tetragonal Li$_{5}$SbTe (P4/mmm) / ML-HSE / predicted band gap E$_{g}$: 1.38 eV
trigonal TiGa$_{2}$O$_{5}$ (P$\bar{3}$1m) / ML-r²SCAN+U and HSE06 / total (electronic + ionic) dielectric constant: 39.1
BiCdVO5 (Pna21) / ML-r²SCAN / electron effective mass: 3.6 mₑ
film of MoP(10$\bar{1}$0) on Mg$_{4}$Ta$_{2}$O$_{9}$(0001) / ML-r²SCAN+rVV10 (remark: this method failed a lab check) / work of separation: 0.53 J m-2